Cd2GaCuS4 (ML-estimated fundamental band gap: 1.91 eV)
In ErZn3Fe4O12 the ML-estimated band gap is 1.86 eV at room temperature.
As for Li₂SeS₃, its ML-estimated bandgap is 2.1 eV.
The ML-estimated forbidden gap of Pb₀.₉Ba₀.₁F₄ equals 3.72 electron volts.
Assume the ML-estimated forbidden gap of MnTl₇SI₄Cl₃ is 2.27 eV.
The ML-estimated energy gap of Pb₀.₃Ba₀.₇Te₀.₆Se₀.₃₅S₀.₀₅ (Fm-3m) is close to 1.1 electron volts.
Nd3AgSi0.85Ge0.15Se7, ML-estimated band gap E_g: 2.03 electron volts (RT)
Cs2Sn0.91In0.09I5.93 features an ML-estimated band gap E_g of 1.12 eV.